Surrogate-model predictions

4H-SiC in P63mc, F_C-Mn_i complex
functional: ML-estimated HSE06
remark: shallow levels aren't counted
transition level below conduction band (+1/0): 1.13 eV

monoclinic ZrO2, complex of the In_Zr substitutional defect and Hf substituting for Zr at nearest-neighbour separation
functional: ML-predicted HSE06
remark: shallow levels aren't counted
E_C − ε(+1/0): 4.8 eV